# Estimates from a network trained on simulations for materials that may not exist

Ca<sub>2</sub>SiGe (space group P2<sub>1</sub>/m) by ML-r²SCAN → ρλ product along the best axis 20.2 ×10⁻¹⁶ Ω m²
YNiCo<sub>2</sub> (space group Pmmn) by ML-r²SCAN → ρλ product along the best axis 18.9 ×10⁻¹⁶ Ω m²